Calculated results with some random noise added

With approximate HSE06, we obtain for F incorporated on the O sublattice complexed with C incorporated on the O sublattice in ferroelectric orthorhombic hafnium oxide (remark: the host may rearrange around C_O–F_O(+5); C_O–F_O(+5) may not be converged) an Ec − ε(5+/4+) of 3.5 eV.